compound & space group & case & method & remark & result \\
\hline
Ni4CoIr7 & P-3m1, No. 164 & - & ML-DFT (r2SCAN) & - & estimated band gap 0.00 eV \\
a-Ge0.22As0.11Te0.67 & - & - & ML-r²SCAN+D3 & a learned potential made the glass & formation energy 0.08 eV/atom \\
cubic BAs(110) contacted by cubic YMg(110) & - & - & ML-r²SCAN+rVV10 with HSE06 band edges & this method failed a lab check & electron barrier 1.26 eV \\
amorphous Si69Sr20Ga11 oxide & - & - & ML-DFT (r2SCAN) & a learned potential made the glass & static dielectric constant 6.42 \\
amorphous Si26Te13Se61 & - & - & an ML model of a learned potential & - & density 3.45 g/cm³ \\
ordered In0.25Ga0.75N & Cm, No. 8 & nitrogen-site oxygen & ML-r²SCAN with HSE06 band edges & further charges may be stable & transition level above valence band (+1/0) 2.16 eV \\
Hf3ThMn4Cu8S16 & C222 & - & ML-DFT (r2SCAN) & - & electronic permittivity 7.42 \\
TaS2 on Si(111) & - & - & ML-r²SCAN with HSE06 band edges & this method failed a lab check & electron barrier 0.22 eV \\